Surrogate-model predictions

| Crystal | Space group | Case | Method | Remark | Result |
|---|---|---|---|---|---|
| 4H-SiC | - | substitutional P on the C site immediately neighbouring a vacancy left by a missing C atom | ML-predicted HSE06 | - | charge-conserving binding energy for P_C(+1) + v_C(0) → P_C–v_C(+1) 0.73 eV |
| rutile SnO2 | - | Ca on the Sn sublattice as a nearest neighbour of a single Cl interstitial | ML-estimated HSE06 | shallow levels aren't counted | E(+2/+1) − E_VBM 0.29 eV |
| baddeleyite-type HfO2 | - | complex of a Zr atom occupying a Hf site and a H interstitial | ML-estimated HSE06 | shallow levels aren't counted | +1/-1 ionization level above the VBM 4 eV |
| alpha-Al2O3 | R-3c | nearest-neighbor pair of a Zn_Al substitution and an I_O substitution | ML-predicted HSE06 | - | charge-conserving binding energy for I_O(+2) + Zn_Al(+1) → I_O–Zn_Al(+3) 1.72 eV |
| SiGe, ordered as zinc blende (the real alloy is random) | - | V_Si defect with Re occupying one Si site as its nearest neighbour | ML-estimated HSE06 | - | pair binding energy for a Fermi level at mid-gap 1.01 eV |
| quartz (SiO2) | P3221 | O interstitial beside an Al atom occupying a Si site | ML-predicted HSE06 | - | binding energy (positive if they attract) (Fermi level at the valence band's top) 1.77 eV |
| rutile GeO2 | - | single Sc atom replacing Ge directly beside C at an interstitial site | ML-estimated HSE06 | shallow levels aren't counted | charge transition level (+3/+1) below the conduction band minimum 1.78 eV |
| monoclinic ZrO2 | - | Mg_Zr-C_i complex | surrogate HSE06 | shallow levels aren't counted | ε(-1/-2) − E_V 3.7 eV |
| SrTiO3 | I4/mcm | diffusing Se interstitials, q = +2, tetragonal | ML-predicted r2SCAN | - | rate-limiting migration barrier 1.16 eV |
| wurtzite AlN | - | first-neighbour pair formed by a single Ge atom replacing Al and C substituting for Al | surrogate HSE06 | - | association energy for C_Al(-1) + Ge_Al(+1) → C_Al–Ge_Al(0) 1.01 eV |
| YOF | - | W(i)(+2), rhombohedral | ML-predicted r2SCAN | - | migration barrier 1.69 eV |
| Ga2O3 | - | La_Ga–V_Ga pair in the -3 charge state, β-phase | ML-predicted r2SCAN | - | rate-limiting migration barrier 2.24 eV |